# ML estimates for real and hypothetical materials (not calculations)

| crystal | symmetry | case | method | Em [eV] |
|---|---|---|---|---|
| orthorhombic Ag3PSe4 | No. 31 | vacancy-mediated Ag self-diffusion, ion charge: 1, path: the easiest | ML-r²SCAN on a learned potential's paths | 0.3 |
| tetragonal intermetallic V5Pt4Ga | No. 123 | vacancy-mediated Ga self-diffusion, path: the easiest | ML-r²SCAN on a learned potential's paths | 1.2 |
| tetragonal strontium oxide SrO | No. 129 | vacancy-mediated Sr self-diffusion, ion charge: 2, path: the easiest | ML-r²SCAN+rVV10 on a learned potential's paths | 1.2 |
| cubic titanium lithium carbide Ti3LiC4 | No. 221 | vacancy-mediated C self-diffusion, path: the easiest | ML-r²SCAN on a learned potential's paths | 1.6 |
| triclinic Sc2Al4In6As3P9 | No. 1 | interstitial P (P_i) diffusion, path: the easiest | ML-HSE06 on a learned potential's paths | 0.9 |
| triclinic Mg2Si3Se4O4 | No. 1 | vacancy-mediated Mg self-diffusion, ion charge: 2, path: the easiest | ML-r²SCAN+U on a learned potential's paths | 0.9 |
| HfGeO4 | I-4m2 | Hf migration by the interstitial mechanism, charge: 4, path: the easiest | ML-r²SCAN on a learned potential's paths | 2.2 |
| La4SiC4 | P63mc | La migration by the vacancy mechanism, charge: 3, path: the easiest | ML-HSE06 on a learned potential's paths | 1.2 |
| rhombohedral zinc indium tin oxide ZnIn2SnO6 | No. 146 | vacancy-mediated Zn self-diffusion, ion charge: 2, path: the easiest | ML-r²SCAN on a learned potential's paths | 3.1 |
| Fe | Im-3m | Fe migration by the vacancy mechanism, path: the easiest | ML-r²SCAN on a learned potential's paths | 0.6 |
| Nb8AlC4 | C2/m | Nb migration by the vacancy mechanism, path: the easiest | ML-r²SCAN on a learned potential's paths | 2.5 |
| wakefieldite (YVO4) | - | vacancy-mediated Y self-diffusion, ion charge: 3, path: the easiest | ML-HSE06 on a learned potential's paths | 2.4 |
| orthorhombic lanthanum silver aluminum sulfide La2AgAlS5 | No. 36 | interstitial Ag (Ag_i) diffusion, ion charge: 1, path: the easiest | ML-HSE06 on a learned potential's paths | 0.2 |
| monoclinic lanthanum niobium oxide LaNbO4 | No. 15 | vacancy-mediated O self-diffusion, ion charge: -2, path: the easiest | ML-HSE06 on a learned potential's paths | 0.5 |
| monoclinic bismuth indium vanadium oxide BiIn7V8O28 | No. 5 | vacancy-mediated In self-diffusion, ion charge: 3, path: the easiest | ML-HSE06 on a learned potential's paths | 1.7 |
| orthorhombic titanium vanadium oxide Ti2VO4 | No. 20 | vacancy-mediated Ti self-diffusion, ion charge: 2, path: the easiest | ML-r²SCAN+U on a learned potential's paths | 1.3 |
| orthorhombic intermetallic LaMg5Ni | No. 63 | vacancy-mediated Ni self-diffusion, path: the easiest | ML-r²SCAN on a learned potential's paths | 1.2 |
| NiAl2O4 spinel | - | vacancy-mediated Ni self-diffusion, ion charge: 2, path: the easiest | ML-r²SCAN on a learned potential's paths | 0.9 |
| NaBr·H2O | Cmcm | H migration by the vacancy mechanism, charge: 1, path: the easiest | ML-r²SCAN on a learned potential's paths | 0.3 |
| tetragonal FAu2As2 | No. 139 | vacancy-mediated F self-diffusion, path: the easiest | ML-r²SCAN on a learned potential's paths | 0.8 |
| MoN | P-62m | N migration by the vacancy mechanism, path: the easiest | ML-r²SCAN on a learned potential's paths | 2.1 |
| rhombohedral cesium carbide Cs3C14 | No. 148 | interstitial C (C_i) diffusion, path: the easiest | ML-r²SCAN on a learned potential's paths | 0.9 |
| orthorhombic intermetallic Ba2PaBi3 | No. 62 | interstitial Ba (Ba_i) diffusion, ion charge: 3, path: the easiest | ML-HSE06 on a learned potential's paths | 0.5 |
| trigonal cesium silicide CsSi2 | No. 164 | vacancy-mediated Cs self-diffusion, path: the easiest | ML-r²SCAN on a learned potential's paths | 0.4 |